{"compound": "Mn2Nb3VO12", "space_group": "Pc", "method": "ML-r2SCAN+U", "band-gap shift per unit pressure [meV/GPa]": -51}
{"compound": "SrYAgTe3", "space_group": "P21/m", "method": "ML-r2SCAN+rVV10", "band-gap shift per unit pressure [meV/GPa]": -55}
{"compound": "CoSc6Br10", "space_group": "#2", "method": "ML-r2SCAN+rVV10", "band-gap shift per unit pressure [meV/GPa]": -43}
{"compound": "Gd4Hf3GeS4O10", "space_group": "Pmma", "method": "ML-DFT-r2SCAN", "band-gap shift per unit pressure [meV/GPa]": 6}
{"compound": "Na3AlMo2O14As2", "space_group": "#2", "method": "ML-DFT-r2SCAN", "band-gap shift per unit pressure [meV/GPa]": 16}
{"compound": "SiRuSe", "space_group": "#31", "method": "ML-DFT-r2SCAN", "band-gap shift per unit pressure [meV/GPa]": 1}
{"compound": "P12O25", "space_group": "#31", "method": "ML-DFT-r2SCAN", "band-gap shift per unit pressure [meV/GPa]": 9}
{"compound": "Cd2Hg2OF6", "space_group": "#227", "method": "ML-r2SCAN+U", "band-gap shift per unit pressure [meV/GPa]": 13}
{"compound": "VSb2F8", "space_group": "#31", "method": "ML-r2SCAN+U+rVV10", "band-gap shift per unit pressure [meV/GPa]": -14}
{"compound": "Ca3YO6H3", "space_group": "#176", "method": "ML-DFT-r2SCAN", "band-gap shift per unit pressure [meV/GPa]": 42}
{"compound": "K3YB2O6", "space_group": "#14", "method": "ML-DFT-r2SCAN", "band-gap shift per unit pressure [meV/GPa]": 104}
{"compound": "VRbS2O7", "space_group": "#14", "method": "ML-r2SCAN+U", "band-gap shift per unit pressure [meV/GPa]": 2}
{"compound": "Fe3VK2Cs3O9", "space_group": "#11", "method": "ML-r2SCAN+U", "band-gap shift per unit pressure [meV/GPa]": -1}
{"compound": "Co2Ga2Al4TiO12", "space_group": "#10", "method": "ML-r2SCAN+U", "band-gap shift per unit pressure [meV/GPa]": -5}
{"compound": "Sb2S5", "space_group": "#15", "method": "ML-r2SCAN+rVV10", "band-gap shift per unit pressure [meV/GPa]": -111}
{"compound": "Zn2YCu2CoO7", "space_group": "Pmmm", "method": "ML-r2SCAN+U", "band-gap shift per unit pressure [meV/GPa]": -2}